The numbers that follow are not calculations or measurements: all are machine-learned estimates of what the specified method would give. Some random noise has been added.

System: a layer of Ti(0001) on a substrate of NbO(110) (niobium monoxide structure) with 4.7e14 atoms/cm² of H sandwiched between them (remark: this method has passed no lab check, and failed one on pairs that react); functional: surrogate r2SCAN+rVV10; relaxed separation energy per unit area: 4.09 J/m2.
Surrogate r2SCAN relaxed film-substrate work of separation for the In(101)/Mo-ended CuAl2-type Mo2B(001) interface after the addition of 3.8e14 atoms/cm² of H (remark: not checked against measurements): 2.04 J/m².
In surrogate r2SCAN+rVV10, the work of separation after relaxation associated with the Ni(111)/Ti-ended Ti3AlC2(0001) (312 MAX structure) junction incorporating 10.8 atoms of P per square nanometre (remark: this method has passed no lab check, and failed one on pairs that react) is about 4.37 J/m².
The surrogate r2SCAN+rVV10 number for the relaxed separation energy per unit area of CuAu(101) on NaF(001) (rock salt structure) with H at an areal density of 7.2 nm^-2 trapped beneath the film (remark: this method failed a lab check: a work of adhesion's change between two substrates) is about 0.5 J/m².
